# Machine-learning estimates for materials that may not exist (not first-principles results)

With ML-r2SCAN, we obtain for Zn3Co2Ge5F20 in P-6m2 a m$_{h}$* of 15.8 m_e.
With ML-r2SCAN, we obtain for Na10Co3SnMo4O25 in C2 a m$_{h}$* of 15.1 m_e.
With ML-r2SCAN+rVV10, we obtain for K$_{2}$SbTe$_{4}$Y in P2/m a m$_{h}$* of 0.75 m_e.
Calculations on Ca$_{4}$H$_{6}$Na$_{3}$RhSn$_{2}$ in I$\bar{4}$m2 with ML-r2SCAN yield a m$_{h}$* of 0.88 m_e.
Calculations on Br$_{2}$F$_{6}$K$_{3}$Sb in C2/m with ML-r2SCAN yield a m$_{h}$* of 6.2 m_e.
With ML-r2SCAN+rVV10, we obtain for C8H6Br2Co2N4 in P21/c a m$_{h}$* of 8.7 m_e.
Calculations on Au2P2S6 in R-3 with ML-r2SCAN yield a m$_{h}$* of 1.19 m_e.
Calculations on CaIn$_{3}$O$_{30}$P$_{9}$Sb in Cmmm with ML-r2SCAN yield a m$_{h}$* of 9.3 m_e.
With ML-r2SCAN+U+rVV10, we obtain for Cl$_{6}$K$_{2}$RbU in R3 a m$_{h}$* of 48 m_e.
With ML-r2SCAN+U, we obtain for Sr6MgW4O18 in P1 a m$_{h}$* of 7.4 m_e.
Calculations on AsSb$_{3}$Si$_{2}$Zn$_{2}$ in C2 with ML-r2SCAN+rVV10, averaged at 300 K yield an average hole effective mass of 0.245 m_e.
Calculations on Mn4Ga4Cu7AgO16 in Cmce with ML-r2SCAN+U yield a m$_{h}$* of 8.4 m_e.
Calculations on BaIn$_{4}$Se$_{7}$ in Pc with ML-r2SCAN+rVV10 yield a m$_{h}$* of 1.45 m_e.
With ML-r2SCAN+rVV10, without spin-orbit coupling, averaged at 300 K, over all directions, we obtain for AgCsNaNbS$_{4}$ in C2/c an average hole effective mass of 2.31 m_e.
With ML-r2SCAN+rVV10, we obtain for MnTe$_{5}$Zn$_{4}$ in Cm a m$_{h}$* of 0.74 m_e.
Calculations on BaRaCaB2O6 in P-1 with ML-r2SCAN yield a m$_{h}$* of 3.07 m_e.
With ML-r2SCAN, we obtain for GdMgNO in Pmc2$_{1}$ a m$_{h}$* of 1.09 m_e.
With ML-r2SCAN+U, we obtain for B$_{2}$FeGaO$_{6}$ in R$\bar{3}$ a m$_{h}$* of 2.46 m_e.
Calculations on K$_{2}$Li$_{2}$PuS$_{4}$ in C2/m with ML-r2SCAN+rVV10 yield a m$_{h}$* of 2.18 m_e.
Calculations on CoMnO$_{12}$P$_{4}$ in C2/c with ML-r2SCAN+U yield a m$_{h}$* of 22.0 m_e.
Calculations on Ag$_{2}$Br$_{8}$SrZr in P$\bar{1}$ with ML-r2SCAN+rVV10 yield a m$_{h}$* of 2.16 m_e.
Calculations on N$_{2}$SSiTl$_{2}$ in P312 with ML-r2SCAN+rVV10 yield a m$_{h}$* of 0.67 m_e.
Calculations on CuGeNd$_{3}$S$_{7}$ in P6$_{3}$ with ML-r2SCAN yield a m$_{h}$* of 1.44 m_e.
Calculations on Ba3Ca2O5 in P1 with ML-r2SCAN yield a m$_{h}$* of 2.34 m_e.